Machine-learning estimates (not simulated directly):

ML-r²SCAN run on Ge₇ZrN₈ (Fm3̄m, No. 225) finished: ΔEf = -0.05 eV per atom
ML-r²SCAN run on AgIrIO₆ (P3̄1c, No. 163) finished: G-modulus = 26.5 GPa
ML-r²SCAN+rVV10 run on melt-quenched amorphous AlHfSrOx (Al:Hf:Sr = 74:17:9) (remark: a learned potential made the glass) finished: E-modulus = 136 GPa
ML-r²SCAN+rVV10 with HSE06 band edges run on orthorhombic PtGe₂(101) on a cubic CaO(100) substrate, fit 2 (remark: this method failed a lab check) finished: n-SBH = 2.47 eV